ML-r2SCAN+rVV10 predicts that amorphous In69Sn27Co4 oxide (remark: a learned potential made the glass) has a Young modulus of 112 GPa.